Estimated by a model fitted to DFT

Compound	System	Method	Association energy for (Cu_i–F_i)^0 from Cu_i^1+ + F_i^1- (positive = bound) [eV]
4H-SiC	F interstitial defect next to a Cu interstitial defect	estimated HSE06 hybrid DFT	0.92